Surrogate-model predictions

| crystal | theory | remark | work per unit area to separate the interface into two free surfaces [J m-2] |
|---|---|---|---|
| fcc Th (100)/cubic BeS (100) | ML-estimated r2SCAN+rVV10 | this method failed a lab check: work of separation | 1.79 |
| orthorhombic Si2N2O (110)/rhombohedral ScBO3 (10-11) | ML-estimated r2SCAN+rVV10 | - | 1.83 |
| trigonal Sb2Te (0001)/cubic Cu3Au (100) | ML-estimated r2SCAN+rVV10 | - | 1.47 |
| bcc Nb (110)/tetragonal AgAlSe2 (110) | ML-estimated r2SCAN+rVV10 | this method failed a lab check: work of separation | 2.41 |
| P63/mmc Zn(0001) on I4/mmm SnF4(001) | ML-estimated r2SCAN+rVV10 | this method failed a lab check: work of separation | 0.43 |
| P6/mmm AlB2(10-12) on Pm-3m RuAl(100) | ML-estimated r2SCAN+rVV10 | - | 6.9 |
| rutile IrO2 (110)/spinel ZnAl2S4 (100) | ML-estimated r2SCAN+rVV10 | this method failed a lab check: work of separation | 1.76 |
| cubic ErSb (100)/cubic ScPd3 (110) | ML-estimated r2SCAN+rVV10 | - | 2.42 |
| P213 PtAl(110) on P21/m ZrTe3(10-1) | ML-estimated r2SCAN+rVV10 | - | 1.51 |
| antifluorite Na2Te (111)/tetragonal ZrO2 (100) | ML-estimated r2SCAN+rVV10 | - | 0.61 |
| fcc Th (100)/cubic Li2Se (110) | ML-estimated r2SCAN+rVV10 | this method failed a lab check: work of separation | 0.85 |
| D03 Fe3Si (110)/orthorhombic V2MoO8 (010) | ML-estimated r2SCAN+rVV10 | this method failed a lab check: work of separation | 2.51 |